Estimated by a model fitted to DFT

diamond-cubic Ge (space group Fd-3m), nearest-neighbor pair of N at a Ge site and a Cr atom occupying a Ge site
functional: ML-predicted HSE06
binding energy for Cr_Ge(0) + N_Ge(-1) → Cr_Ge–N_Ge(-1): 0.87 eV

monoclinic HfO2, Si on Hf's site next to interstitial Be
functional: ML-estimated HSE06
binding energy (positive if they attract) (Si_Hf(0) + Be_i(0) → Si_Hf–Be_i(0)): 2.04 eV

ZnS (space group F-43m), Ta migration by the vacancy mechanism, zinc-blende, on Zn's site, paired with a vacancy of Zn, charge -1
functional: estimated HSE06
rate-limiting migration barrier: 1.76 eV

θ-Al2O3, complex of Al at an O site and I at an O site
functional: ML-HSE06
remark: shallow levels aren't counted
transition level below conduction band (+2/+1): 2.78 eV

3C-SiC (space group F-43m), substitutional As on the C site paired with an interstitial Co atom at nearest-neighbour distance
functional: ML-HSE06
remark: shallow levels aren't counted
+3/+2 level relative to the VBM: 0.12 eV

zincite (ZnO), 1NN complex of a single Te atom replacing O with a single Si atom replacing Zn
functional: ML-HSE06
fixed-charge binding energy (q = +2): -0.13 eV

zinc-blende InP, Si on In's site next to interstitial Ni
functional: surrogate HSE06
complex binding energy, Si_In(+1) + Ni_i(+1) → Si_In–Ni_i(+2): -0.24 eV

anatase TiO2 (space group I41/amd), Al_Ti-Mn_Ti pair
functional: ML-predicted HSE06
binding energy of the pair in charge state -2: -0.05 eV

α-BeO, Mg_Be-Nb_Be pair
functional: surrogate HSE06
binding energy (positive if they attract) (Mg_Be(-2) + Nb_Be(-2) → Mg_Be–Nb_Be(-4)): 0.38 eV

Hf0.5Zr0.5O2 in hafnia's polar orthorhombic form, with Hf and Zr in alternate (001) planes, single Al atom replacing Zr paired with W at a site normally held by Hf at nearest-neighbour distance
functional: ML-HSE06
energy gain upon Al_Zr(-1) + W_Hf(-4) → Al_Zr–W_Hf(-5): -0.22 eV

rhombohedral perovskite LaAlO3, Sn at an Al site beside Al replacing an O atom
functional: ML-estimated HSE06
remark: shallow levels aren't counted
ε(-1/-2) referenced to the valence band edge: 5.23 eV

C (space group Fd-3m), Mn atom occupying a C site next to a K_i interstitial
functional: ML-HSE06
energy released by the reaction Mn_C(0) + K_i(+1) → Mn_C–K_i(+1): 0.98 eV

α-quartz SiO2 (space group P3221), Sr on the Si sublattice with O at an interstitial site as its nearest neighbour
functional: ML-predicted HSE06
remark: shallow levels aren't counted
thermodynamic charge transition level (+1/0) from the valence band: 1.4 eV

bulk 2H-MoS2, Si_S-Na_i pair
functional: surrogate HSE06
binding energy with pair and constituents neutral: 1.28 eV

monoclinic Ga2O3, Hf in place of one Ga atom paired with substitutional Mo on the Ga sublattice
functional: surrogate HSE06
remark: shallow levels aren't counted
depth of the +3/+2 level below the CBM: 2.49 eV

diamond cubic Si (space group Fd-3m), Zn replacing a Si atom next to a Mn atom at an interstitial site
functional: estimated HSE06
binding energy evaluated at the conduction band's bottom: 1.32 eV

monoclinic ZrO2, nearest-neighbor pair of Ga substituting for Zr and substitutional C on the Zr sublattice
functional: estimated HSE06
binding energy (positive if they attract) (C_Zr(+1) + Ga_Zr(+1) → C_Zr–Ga_Zr(+2)): 1.12 eV

wurtzite GaN (space group P63mc), complex of an interstitial Co atom and Mg at a site normally held by Ga at nearest-neighbour separation
functional: surrogate HSE06
binding energy for all-neutral constituents: 3.84 eV

zinc-blende GaP (space group F-43m), Mg at a Ga site next to a Ni interstitial
functional: surrogate HSE06
remark: shallow levels aren't counted
transition level for 0/-1 relative to the VBM: 0.98 eV

W, W-site N with an adjacent W vacancy, bcc
functional: ML-predicted r2SCAN
migration energy: 1.89 eV

CuAu-I ordered InGaAs2 (space group P-4m2), Al on the In site next to a Ge_In substitution, an ordered alloy
functional: ML-HSE06
reaction energy gain for Al_In(0) + Ge_In(+1) → Al_In–Ge_In(+1): -0.08 eV

tetragonal SrTiO3, Si_O–V_O complex [0]
functional: estimated r2SCAN
activation energy for migration: 1.57 eV

rutile GeO2 (space group P42/mnm), complex of a C atom occupying an O site and Ga in place of one Ge atom
functional: ML-estimated HSE06
remark: shallow levels aren't counted
+5/+3 transition level relative to the CBM (downward): 2.62 eV

rock-salt MgO, Ge(Mg) diffusing via V(Mg) in charge state 0
functional: surrogate r2SCAN
migration energy: 2.65 eV